Surrogate-model predictions

ML-HSE06 gives the nearest-neighbour pair of the Al-on-Si substitution and Ca substituting for Si in α-quartz SiO2 an energy released by the reaction Al_Si(-1) + Ca_Si(0) → Al_Si–Ca_Si(-1) of 0.98 eV.